Machine-learning estimates (not simulated directly)

monoclinic YSc7C14 in P21/c, No. 14 by ML-DFT-r2SCAN => bulk modulus 146 GPa
MgGa2O4(001) (spinel structure) with a Sb(0001) overlayer by ML-r2SCAN+rVV10 with HSE06 band edges => electron barrier 1.91 eV
orthorhombic Ge3SiS4 in Pmn21, No. 31 by ML-HSE06 with spin-orbit coupling where it matters, averaged at 300 K, over all directions => mean hole mass in HSE06 0.44 mₑ
largely disordered Al3Ir on amorphous HfSiO4 by ML-DFT-r2SCAN (remark: a learned potential made the glass) => unrelaxed work of separation 1.75 J/m²
Pm-3m LaMg(110) on P-3m1 HfS2(0001) by ML-r2SCAN+rVV10 (remark: this method failed a lab check) => work of separation 1.54 J/m²
orthorhombic CaCrO4·H2O in Pbca, No. 61 by ML-DFT-HSE06 => estimated band gap 4.37 eV
hexagonal Ru(10-10) deposited on hexagonal BaNiO3(11-20) by ML-r2SCAN+rVV10 (remark: this method failed a lab check) => work of separation 2.55 J/m²
P63/m Ca5P3O12F(11-20) on P-4m2 HgCdTe2(100) [zincblende (110)] by ML-r2SCAN+rVV10 with HSE06 band edges => valence offset (film less substrate) -2.92 eV
tetragonal CrMnRh6 in P4/mmm, No. 123 by ML-DFT-r2SCAN => plasma frequency 5.04 eV
BiAc3O6 in C2 by ML-r2SCANh => static dielectric constant 18.7
melt-quenched amorphous Nb2O5-TiO2-La2O3-ZrO2 (molar ratio 20.3:36.5:14.9:28.4) by ML-r2SCAN+rVV10 (remark: a learned potential made the glass) => Young's modulus 100 GPa
monoclinic Na4GaB2H12Cl in P21, No. 4 by ML-r2SCAN+rVV10 => formation energy -0.47 eV per atom
tetragonal CuGaSe2(101) on a hexagonal SrAgP(10-10) substrate by ML-r2SCAN+rVV10 with HSE06 band edges => valence offset (film less substrate) -1.21 eV
monoclinic CrLa2S6 in Cm, No. 8, at 300 K by ML-r2SCAN+rVV10 => isotopically pure lattice thermal conductivity 1.63 W/(m K)
trigonal CsTh2As2P in P3m1, No. 156, P vacancy by ML-r2SCAN+rVV10 with HSE06 band edges (remark: further charges may be stable) => transition level above valence band (0/-1) 1.42 eV
Ti22NbAl3SnO9 in I41md by ML-r2SCAN, quasi-harmonic to first order => mean linear thermal expansion at 300 K by r2SCAN 7.7 10⁻⁶/K